Estimates, from a fitted model

# ML-estimated Vickers hardness H_V [GPa]; ML-estimated Debye temperature θ_D [K]; ML-estimated bulk modulus K [GPa]
Cs3Ho2I9 0.62 108 11.9
Ti0.2Al0.8C 14 802 187
LuRe2 10 253 226
Sm3Al5O12 15 638 181
Hf4ZnN3 (P63/mmc) 7.4 402 214
AgBaPrS3 2.2 248 53
monoclinic BiKS6Sb2 (#4) 1.1 187 23.8
Al2O7Sn2 14 618 219
AuIn 1.4 155 80
TlCuSnS3 1.4 201 33.9
Ge6Hf4Rh7 7.9 350 191
LiPrS3Sr 2.7 304 52
SiTa2 16 388 221
Mn2.66Rh4.6Pd0.4B2 6.9 361 210
C3HfMoZr 21 616 255
Ti3B3.97Al0.03 26 975 223